Properties predicted by machine learning for known or invented materials (not simulated directly):

| formula | space group | functional | result |
|---|---|---|---|
| Al(SeO4)F | C2/c | ML-r²SCAN | high-frequency relative permittivity 2.66 |
| VInZnO4F2 | No. 33 | ML-r²SCAN | high-frequency relative permittivity 3.77 |
| AlOCl | Pmmn | ML-HSE | high-frequency relative permittivity 2.85 |
| zinc aluminate | No. 227 | ML-HSE | high-frequency relative permittivity 3.13 |
| HSi2N3 | Cmc21 | ML-r²SCAN | high-frequency relative permittivity 3.75 |
| Zn4Te3Se | No. 215 | ML-r²SCAN | clamped-ion permittivity ε_∞ computed with the r2SCAN functional 7.45 |
| gadolinium oxyorthosilicate | No. 15 | ML-HSE | high-frequency relative permittivity 3.28 |
| CrAsO5 | No. 15 | ML-HSE | high-frequency relative permittivity 4.19 |
| InMgAsS | No. 160 | ML-r²SCAN | clamped-ion permittivity ε_∞ computed with the r2SCAN functional 6.88 |
| U6Ra2O17 | No. 15 | ML-HSE | high-frequency relative permittivity 4.36 |
| KSi2N3 | No. 36 | ML-r²SCAN | high-frequency relative permittivity 4.09 |
| Mg2SeS | No. 187 | ML-r²SCAN | clamped-ion permittivity ε_∞ computed with the r2SCAN functional 5.27 |